Estimates, from a fitted model

Columns: ML-estimated direct gap [electron volts]; ML-estimated modulus of rigidity [gigapascals]; ML-estimated bulk modulus [GPa]; ML-estimated linear thermal expansion coefficient [×10⁻⁶ K⁻¹]; ML-estimated bandgap [electronvolts]
NaAuBr4 is 2.10 5.1 13.5 35 1.97
sodium zirconate (Na2ZrO3) is 5.64 56 82 18 5.58
GeS0.8Se0.2 is 1.49 22 38.0 14 1.46
CdSe0.56S0.44 is 2.07 17 56 4.1 1.95
TbMnS3 is 1.12 38 78 13 1.24
Bi4GeO8 is 3.42 35 76 11 3.01
Mg2As is 1.49 33 53 17 1.00
K3InO3 is 3.62 17 43.3 21 3.06
K2Ag3In3S7 is 2.33 16 33.5 17 2.21
FeBr3O9 is 2.70 18 33.0 23 2.47
Ta0.26Hf0.5N0.5O1.74 is 3.49 73 163 4.5 3.10
Sn2Bi2O7 is 3.80 78 167 8 2.85
Tl3SbCl6 is 3.59 7.1 18.2 31 3.12
CuPb2O5 is 0.84 39 128 7.7 1.31
Si3NiP3 [P21] is 1.34 66 102 7.5 1.17
MgCd0.2Cu1.8O3 is 1.84 62 128 11 1.36
Fe0.31O3V1.69 is 1.10 71 190 10 0.77
SnIrAs is 0.74 80 148 8 0.49
BaTi2IrO5 is 1.64 72 149 10 1.25
Zn2AlCuF4 is 3.49 33 66 17 2.87
Eu3Ag1.6Cu0.4Sn2S8 is 2.18 22 47.9 12 1.94
Pr2Mo2O9 is 4.03 40 97 10 3.32
Li4Bi3I10Br3 is 2.33 8 16.3 33 1.92
K2Nb2VCl3O7 is 3.24 17 31.1 19 2.60